Rough figures, taken from calculations and perturbed at random

Q: What does approximate HSE06 give for a complex of a Bi substitutional and a Bi substitutional (BiGe–BiGe) in diamond-cubic germanium?
A: The pair binding energy (positive means attraction) for Fermi energy at the conduction band edge is 0.24 eV.

Task: estimate the approximate HSE06 result for a complex of Ge at the Si position and Mg at the Si position (GeSi–MgSi) in α-quartz silica (remark: the host may rearrange around Ge_Si–Mg_Si(+2); the host may rearrange around Mg_Si(+1); a lower state of Mg_Si(+1) may be missing).
Answer: pair binding energy (positive means attraction) for Ge(Si)⁰ + Mg(Si)¹⁺ + h⁺ -> (Ge(Si)–Mg(Si))²⁺ 0.54 eV

Task: estimate the approximate HSE06 result for a complex of a Ga antisite on the As site and S at the As position (GaAs–SAs) in zincblende gallium arsenide in F-43m.
Answer: pair binding energy (positive means attraction) for Ga(As)⁰ + S(As)¹⁺ -> (Ga(As)–S(As))¹⁺ 0.18 eV

Q: What does approximate HSE06 give for a complex of C at the O position and W at the Hf position (CO–WHf) in monoclinic hafnia (remark: C_O–W_Hf can rearrange into a lower defect)?
A: The pair binding energy (positive means attraction) for C(O)²⁻ + W(Hf)¹⁻ -> (C(O)–W(Hf))³⁻ is -0.29 eV.

Q: What does approximate HSE06 give for a complex of C at the S position and Nb at the W position (CS–NbW) in tungstenite (tungsten disulfide) in P6_3/mmc?
A: The (1-/2-) level relative to the valence band maximum is 1.38 eV.

Task: estimate the approximate HSE06 result for a complex of a N substitutional and a C self-interstitial (N(C)–C(i)) in carbon in Fd-3m.
Answer: (1+/0) level relative to the valence band maximum 0.33 eV

Q: What does approximate HSE06 give for Mg on Si's site next to P on Si's site in 4H-SiC in P63mc?
A: The (1+/0) level relative to the valence band maximum is 0.79 eV.

Task: estimate the approximate HSE06 result for an O vacancy (VO) in hafnon (hafnium silicate).
Answer: (0/2-) level relative to the valence band maximum 6.2 eV

Task: estimate the approximate HSE06 result for a complex of Al at the Hf position and H in an interstitial position (Al(Hf)–H(i)) in HZO in Pc (ordered alloy).
Answer: pair binding energy (positive means attraction) for neutral defects 5.4 eV

Q: What does approximate HSE06 give for a complex of C at the S position and Cl at the S position (CS–ClS) in 2H-molybdenum disulphide in P6_3/mmc?
A: The pair binding energy (positive means attraction) for C(S)¹⁻ + Cl(S)⁰ -> (C(S)–Cl(S))¹⁻ is 1.25 eV.

Task: estimate the approximate HSE06 result for a complex of Al at the Zn position and N at the O position (AlZn–NO) in zincite (zinc oxide).
Answer: pair binding energy (positive means attraction) for Al(Zn)¹⁺ + N(O)⁰ -> (Al(Zn)–N(O))¹⁺ 0.26 eV

Q: What does approximate HSE06 give for a nitrogen–silicon divacancy (VN–VSi) in beta-silicon nitride in P6_3/m (remark: v_Si can rearrange into a lower defect)?
A: The pair binding energy (positive means attraction) for V(N)¹⁺ + V(Si)¹⁻ -> (V(N)–V(Si))⁰ is 4.06 eV.

Q: What does approximate HSE06 give for a complex of H in an interstitial position and H in an interstitial position (H(i)–H(i)) in alpha-beryllium oxide?
A: The (2+/0) level's depth below the conduction band minimum is 5.63 eV.

Task: estimate the approximate HSE06 result for a complex of F at the O position and Mg at the Al position (FO–MgAl) in theta-aluminum oxide.
Answer: pair binding energy (positive means attraction) for Fermi energy at the conduction band edge 0.16 eV

Q: What does approximate HSE06 give for a complex of F at the O position and N at the O position (FO–NO) in α-tin monoxide in P4/nmm?
A: The pair binding energy (positive means attraction) for Fermi energy at the conduction band edge is 0.31 eV.

Task: estimate the approximate HSE06 result for a complex of an O vacancy and H in an interstitial position (V(O)–H(i)) in hexagonal lanthana.
Answer: pair binding energy (positive means attraction) for Fermi energy at the conduction band edge -0.06 eV

Task: estimate the approximate HSE06 result for a complex of Ca at the Ga position and Li at the Ga position (CaGa–LiGa) in β-gallium(III) oxide in C2/m (remark: the host may rearrange around Ca_Ga–Li_Ga(+1)).
Answer: (1+/0) level relative to the valence band maximum 0.91 eV

Task: estimate the approximate HSE06 result for a complex of Fe at the Ga position and Li at the Ga position (FeGa–LiGa) in wurtzite gallium nitride in P6_3mc.
Answer: (1-/2-) level relative to the valence band maximum 1.19 eV

Task: estimate the approximate HSE06 result for a complex of Ga at the Al position and Y at the Al position (GaAl–YAl) in wurtzite aluminum nitride.
Answer: pair binding energy (positive means attraction) for Fermi energy at mid-gap -0.19 eV

Task: estimate the approximate r2SCAN result for interstitial Ti (Ti(i)) diffusion in zirconium silicate in I4_1/amd (zircon-type, q = +2, unpaired electrons: 2).
Answer: E_mig along [0 0 1] 0.7 eV

Task: estimate the approximate r2SCAN result for Zr migration by the vacancy mechanism in NiSi2 in Fm-3m (fluorite-type, on Ni's site, paired with a vacancy of Ni) (remark: In r2SCAN the search met a form with two or more host atoms on other elements' sites, 2.4 eV under the path's top; The r2SCAN search in 96 sites also met a path whose top is at only about 3.2 eV).
Answer: migration barrier at least along [0 1 1] 3.73 eV

Task: estimate the approximate HSE06 result for Ga on Mg's site next to a vacancy of Mg in MgO in Fm-3m.
Answer: (0/1-) level relative to the valence band maximum 1 eV

Q: What does approximate HSE06 give for a complex of Nb at the Zr position and H in an interstitial position (Nb(Zr)–H(i)) in monoclinic zirconium dioxide in P2_1/c?
A: The (1+/0) level relative to the valence band maximum is 3.04 eV.

Q: What does approximate HSE06 give for a complex of an Au substitutional and an In substitutional (AuSi–InSi) in diamond cubic silicon?
A: The pair binding energy (positive means attraction) for Fermi energy at mid-gap is 0.99 eV.